Calculated results with some random noise added

With approximate HSE06, we obtain for the Ba_Hf substitutional defect adjacent to H at an interstitial site in monoclinic HfO2 (P21/c) a charge-conserving binding energy for Ba_Hf(-2) + H_i(-1) → Ba_Hf–H_i(-3) of 0.21 eV.